Estimated by a model fitted to DFT

{"formula": "3C-SiC", "sg": "F-43m", "case": "1NN complex of one O atom in place of a host Si atom with B occupying one C site", "xc": "ML-predicted HSE06", "E_B (neutral) [eV]": 2.81}